According to ML-r²SCAN, Sc2MgPd3 in P4/mmm has a ΔHf of -0.85 eV per atom. At the ML-r²SCAN level, BaSnWO6 in P312 shows a r2SCAN-calculated ε_inf of 3.78. At the ML-r²SCAN+U, with HSE06's ε∞ level, SrFeGd2Cu2TaO10 in P-1 shows a static εr of 27.9. According to ML-r²SCAN+rVV10 with HSE06 band edges, P42/mnm IrO2(100) on P4/nmm CaHI(001) (remark: this method failed a lab check) has an n-type barrier height of 2.92 eV.